Estimated by a model fitted to DFT

Calculations on Rh (111)/TiAl-terminated Ti3AlC (111) with estimated r2SCAN+rVV10 (remark: this method has passed no lab check, and failed one on pairs that react) yield a work of separation of 5.83 J/m². Calculations on P-31m Ta2N(10-10) on R-3m KLuS2(10-14) with estimated r2SCAN+rVV10 (remark: this method failed a lab check: work of separation) yield a work of separation of 1.23 J/m². Calculations on Sr (111)/Ti-terminated Ti3SiC2 (0001) with estimated r2SCAN+rVV10 (remark: this method has passed no lab check, and failed one on pairs that react) yield a work of separation of 1.79 J/m². With estimated r2SCAN+rVV10, we obtain for Sb (0001)/Mo2N (100) (remark: this method has passed no lab check, and failed one on pairs that react) a work of separation of 1.46 J/m².